compound & method & remark & result \\
\hline
amorphous S43Sc38Mg19 oxide & ML-r2SCAN & a learned potential made the glass & ΔE$_f$ -2.89 eV per atom \\
film of cubic actinium dihydride (111) on trigonal silica(01$\bar{1}$1) & ML-r2SCAN+rVV10 with HSE06 band edges & this method failed a lab check & n-type Schottky barrier 2.07 eV \\